Estimated by a model fitted to DFT

Calculations on nickel substituting for silicon next to interstitial nitrogen in Si2N2O in Cmc21 with estimated HSE06 (remark: shallow levels aren't counted) yield a transition level for +2/+1 relative to the VBM of 0.1 eV.
Calculations on a single Lu atom replacing Hf directly beside Mn at an interstitial site in monoclinic HfO2 with surrogate HSE06 (remark: shallow levels aren't counted) yield a transition level above valence band (0/-1) of 3.69 eV.
With ML-estimated HSE06, we obtain for an I_As substitution paired with manganese substituting for aluminum in B3 AlAs (remark: shallow levels aren't counted) a thermodynamic charge transition level (+2/+1) from the valence band of 0.22 eV.
With ML-estimated HSE06, we obtain for a Sn_Al substitution beside a Be_Al substitution in alpha-Al2O3 in R-3c (remark: shallow levels aren't counted) a location of ε(0/-2) above the valence band edge of 6.26 eV.
Calculations on manganese on the hafnium site paired with an extra, interstitial sodium atom in Hf0.5Zr0.5O2 in hafnia's polar orthorhombic form, with Hf and Zr in alternate (001) planes with ML-HSE06 (remark: shallow levels aren't counted) yield a thermodynamic -1/-2 level above the valence band of 4.52 eV.
With ML-predicted HSE06, we obtain for the Al_Y-Ta_Y pair in bixbyite Y2O3 (remark: shallow levels aren't counted) a transition level above valence band (-1/-2) of 5.49 eV.
Calculations on a complex of a single Cu atom replacing Ti and one Ca atom in place of a host Ti atom at nearest-neighbour separation in rutile TiO2 in P42/mnm with estimated HSE06 (remark: shallow levels aren't counted) yield a thermodynamic 0/-1 level above the valence band of 0.44 eV.
With ML-predicted HSE06, we obtain for Ca on Si's site next to Hf on Si's site in β-Si3N4 (remark: shallow levels aren't counted) a transition level above valence band (-1/-2) of 1.95 eV.
Calculations on the Ag_Zn-As_O complex in crystalline InGaZnO4, with Ga and Zn ordered in rows with estimated HSE06 (remark: shallow levels aren't counted) yield a (-1/-2) level measured from the valence band maximum of 2.74 eV.
Calculations on substitutional C on the In site next to a single O atom replacing P in zinc-blende InP in F-43m with surrogate HSE06 (remark: shallow levels aren't counted) yield a transition level above valence band (+1/0) of 0.85 eV.
Calculations on the V_Sc defect and a single K atom replacing Sc side by side in cubic Sc2O3 in Ia-3 with ML-HSE06 (remark: shallow levels aren't counted) yield a transition level above valence band (0/-1) of 1.66 eV.
Calculations on one Sb atom in place of a host Si atom next to an empty Si lattice site in 4H-SiC with ML-HSE06 (remark: shallow levels aren't counted) yield a -2/-3 level relative to the VBM of 2.76 eV.
Calculations on the Cl interstitial and the Na interstitial side by side in silicon with ML-estimated HSE06 (remark: shallow levels aren't counted) yield a ε(+2/+1) above the valence band maximum of 0.7 eV.
With estimated HSE06, we obtain for a complex of Cu at a Hf site and N in place of one O atom in hafnon, HfSiO4 (remark: shallow levels aren't counted) a +4/+2 charge-state transition energy above the VBM of 0.97 eV.
With ML-estimated HSE06, we obtain for the Zn_Mg substitutional defect and Hf substituting for Mg on neighbouring sites in MgO in Fm-3m (remark: shallow levels aren't counted) a ε(+3/+2) referenced to the valence band edge of 0.1 eV.
With ML-predicted HSE06, we obtain for the La_In-Fe_i pair in bixbyite In2O3 (remark: shallow levels aren't counted) a (+3/+2) level measured from the valence band maximum of 0.83 eV.
Calculations on a complex of C on the Al site and Ge replacing an Al atom in wurtzite AlN in P63mc with ML-predicted HSE06 (remark: shallow levels aren't counted) yield a ε(-2/-4) above the valence band maximum of 5.3 eV.
Calculations on Si occupying one N site immediately neighbouring B on the Ga sublattice in wurtzite GaN with estimated HSE06 (remark: shallow levels aren't counted) yield a position of the +3/+1 level above the VBM of 0.79 eV.
With ML-predicted HSE06, we obtain for Nb in place of one W atom beside B replacing a W atom in 2H-WSe2 (remark: shallow levels aren't counted) a -1/-2 ionization level above the VBM of 0.68 eV.
With surrogate HSE06, we obtain for carbon at an oxygen site next to a Ca_Si substitution in α-quartz SiO2 (remark: shallow levels aren't counted) a transition level above valence band (-1/-2) of 5.76 eV.
Calculations on a nearest-neighbor pair of Ti substituting for Zn and a Nb atom occupying a Zn site in zinc-blende ZnTe with surrogate HSE06 (remark: shallow levels aren't counted) yield a 0/-1 charge-state transition energy above the VBM of 1.82 eV.
With ML-estimated HSE06, we obtain for the H-on-C substitution immediately neighbouring In substituting for C in diamond (C) (remark: shallow levels aren't counted) a -1/-2 thermodynamic level (from VBM) of 3.02 eV.
Calculations on F on Si's site next to S on Si's site in zinc-blende SiGe in F-43m (an ordered alloy) with surrogate HSE06 (remark: shallow levels aren't counted) yield a ε(+1/0) above the valence band maximum of 0.77 eV.
With estimated HSE06, we obtain for Hf substituting for B in the first coordination shell of a single B vacancy in BN in F-43m (remark: shallow levels aren't counted) a -1/-2 thermodynamic level (from VBM) of 3.22 eV.